A fitted model's guesses for possibly hypothetical materials:

* melt-quenched amorphous Al0.8Zr0.2O1.6: ML-r2SCAN+rVV10 (remark: a learned potential made the glass) volumetric mass density 3.7 g/cc
* melt-quenched amorphous Si0.73Al0.2La0.07O1.865: ML-r2SCAN meta-GGA (remark: a learned potential made the glass) predicted bandgap with tail states 4.4 eV